## β-In0.5Al0.5GaO3/β-Ga2O3 interface, (001) orientation, at the in-plane lattice constant of β-Al1.5In0.5O3
an ML model of a dielectric-dependent hybrid + SOC results
remark: this method failed a lab check
conduction band offset ΔE_c (positive if lower in β-Al0.5In0.5GaO3): 0.03 eV

## PbTiO3/Ca0.5Ba0.5SnO3 interface, (001) orientation, at the in-plane lattice constant of LaInO3
an ML model of a dielectric-dependent hybrid + SOC results
remark: this method failed a lab check
conduction band offset ΔE_c (positive if lower in PbTiO3): -0.24 eV

## β-AlGaO3/β-Al1.5In0.25Ga0.25O3 interface, (001) orientation, at the in-plane lattice constant of β-Al0.5Ga1.5O3
an ML model of a dielectric-dependent hybrid + SOC results
remark: this method failed a lab check
conduction band offset ΔE_c (positive if lower in β-AlGaO3): -0.06 eV

## β-In0.25Al0.75GaO3/β-Ga0.75Al1.25O3 interface, (−201) orientation, at the in-plane lattice constant of β-Al0.75Ga1.25O3
an ML model of a dielectric-dependent hybrid + SOC results
remark: this method failed a lab check
conduction band offset ΔE_c (positive if lower in β-Al0.75In0.25GaO3): 0.57 eV

## β-AlGa0.5In0.5O3/β-Al1.25In0.25Ga0.5O3 interface, (001) orientation, at the in-plane lattice constant of β-Ga2O3
an ML model of a dielectric-dependent hybrid + SOC results
remark: this method failed a lab check
conduction band offset ΔE_c (positive if lower in β-AlIn0.5Ga0.5O3): 0.53 eV

## Bi0.5La0.5GaO3/Sr0.5Ba0.5ZrO3 interface, (001) orientation, at the in-plane lattice constant of BaTiO3
an ML model of a dielectric-dependent hybrid + SOC results
remark: this method failed a lab check
conduction band offset ΔE_c (positive if lower in La0.5Bi0.5GaO3): 0.45 eV

## PbGe0.75Zr0.25O3/CaHfO3 interface, (001) orientation, at the in-plane lattice constant of SrTiO3
an ML model of a dielectric-dependent hybrid + SOC results
remark: this method failed a lab check
conduction band offset ΔE_c (positive if lower in PbZr0.25Ge0.75O3): 2.57 eV

## Pb0.5Sr0.5ZrO3/PbHfO3 interface, (001) orientation, at the in-plane lattice constant of BaSnO3
an ML model of a dielectric-dependent hybrid + SOC results
remark: this method failed a lab check
conduction band offset ΔE_c (positive if lower in Sr0.5Pb0.5ZrO3): -1.00 eV

## β-Al0.75In0.25GaO3/β-In2O3 on β-Al0.5Ga1.5O3(010)
an ML model of a dielectric-dependent hybrid + SOC results
remark: this method failed a lab check
conduction band offset ΔE_c (positive if lower in β-Al0.75In0.25GaO3): -2.03 eV

## Ag0.5Na0.5NbO3/Ag0.5K0.5NbO3 interface, (001) orientation, at the in-plane lattice constant of AgTaO3
an ML model of a dielectric-dependent hybrid + SOC results
remark: this method failed a lab check
conduction band offset ΔE_c (positive if lower in Na0.5Ag0.5NbO3): -0.15 eV

## KNb0.25Ta0.75O3/SrZrO3 interface, (001) orientation, at the in-plane lattice constant of NdScO3
an ML model of a dielectric-dependent hybrid + SOC results
remark: this method failed a lab check
conduction band offset ΔE_c (positive if lower in KTa0.75Nb0.25O3): 2.08 eV

## Ba0.5Pb0.5Hf0.25Ge0.75O3/PbTiO3 interface, (001) orientation, at the in-plane lattice constant of KTaO3
an ML model of a dielectric-dependent hybrid + SOC results
remark: this method failed a lab check
conduction band offset ΔE_c (positive if lower in Ba0.5Pb0.5Hf0.25Ge0.75O3): -0.24 eV

## β-AlScO3/β-Ga1.25Al0.75O3 interface, (010) orientation, at the in-plane lattice constant of β-Al1.25Ga0.75O3
an ML model of a dielectric-dependent hybrid + SOC results
remark: this method failed a lab check
conduction band offset ΔE_c (positive if lower in β-AlScO3): -1.06 eV

## LaGaO3/NaTaO3 interface, (001) orientation, at the in-plane lattice constant of KTa0.5Nb0.5O3
an ML model of a dielectric-dependent hybrid + SOC results
remark: this method failed a lab check
conduction band offset ΔE_c (positive if lower in LaGaO3): -1.47 eV

## PbTiO3/Bi0.5La0.5ScO3 interface, (001) orientation, at the in-plane lattice constant of KTa0.5Nb0.5O3
an ML model of a dielectric-dependent hybrid + SOC results
remark: this method failed a lab check
conduction band offset ΔE_c (positive if lower in PbTiO3): 1.25 eV

## Sr0.5Pb0.5Sn0.5Ti0.5O3/KNbO3 interface, (001) orientation, at the in-plane lattice constant of AgNbO3
an ML model of a dielectric-dependent hybrid + SOC results
remark: this method failed a lab check
conduction band offset ΔE_c (positive if lower in Sr0.5Pb0.5Sn0.5Ti0.5O3): -1.70 eV

## Ca0.5Pb0.5Zr0.5Ge0.5O3/PbSnO3 interface, (001) orientation, at the in-plane lattice constant of KNbO3
an ML model of a dielectric-dependent hybrid + SOC results
remark: this method failed a lab check
conduction band offset ΔE_c (positive if lower in Ca0.5Pb0.5Zr0.5Ge0.5O3): -1.81 eV

## BaTi0.75Hf0.25O3/SrHfO3 interface, (001) orientation, at the in-plane lattice constant of Sr0.5Pb0.5TiO3
an ML model of a dielectric-dependent hybrid + SOC results
remark: this method failed a lab check
conduction band offset ΔE_c (positive if lower in BaHf0.25Ti0.75O3): 2.42 eV

## Ba0.5Sr0.5Hf0.25Ge0.75O3/LaScO3 on BiIn0.75Lu0.25O3(001)
an ML model of a dielectric-dependent hybrid + SOC results
remark: this method failed a lab check
conduction band offset ΔE_c (positive if lower in Ba0.5Sr0.5Hf0.25Ge0.75O3): 2.52 eV

## BiGaO3/Sr0.5Ca0.5TiO3 on KNbO3(001)
an ML model of a dielectric-dependent hybrid + SOC results
remark: this method failed a lab check
conduction band offset ΔE_c (positive if lower in BiGaO3): -0.20 eV

## Pb0.5Ba0.5SnO3/BiGaO3 interface, (001) orientation, at the in-plane lattice constant of PrScO3
an ML model of a dielectric-dependent hybrid + SOC results
remark: this method failed a lab check
conduction band offset ΔE_c (positive if lower in Ba0.5Pb0.5SnO3): 0.70 eV

## SrZrO3/BiLu0.5Ga0.5O3 interface, (001) orientation, at the in-plane lattice constant of PbZrO3
an ML model of a dielectric-dependent hybrid + SOC results
remark: this method failed a lab check
conduction band offset ΔE_c (positive if lower in SrZrO3): -1.30 eV

## LaY0.5Sc0.5O3/Pb0.5Ba0.5HfO3 interface, (001) orientation, at the in-plane lattice constant of KNbO3
an ML model of a dielectric-dependent hybrid + SOC results
remark: this method failed a lab check
conduction band offset ΔE_c (positive if lower in LaSc0.5Y0.5O3): -2.30 eV

## β-Al0.25In0.25Ga1.5O3/β-Ga1.25Al0.75O3 interface, (001) orientation, at the in-plane lattice constant of β-In0.25Ga1.75O3
an ML model of a dielectric-dependent hybrid + SOC results
remark: this method failed a lab check
conduction band offset ΔE_c (positive if lower in β-Al0.25In0.25Ga1.5O3): 0.55 eV